# ML estimates for real and hypothetical materials

With ML-r2SCAN, we obtain for the NbV6W(100) surface [Amm2] a workfunction of 4.28 eV.

Calculations on a largely disordered LuZn gate on a-SiO2 with ML-r2SCAN (remark: a learned potential made the glass; this method failed a lab check) yield an effective work function of 3.36 eV.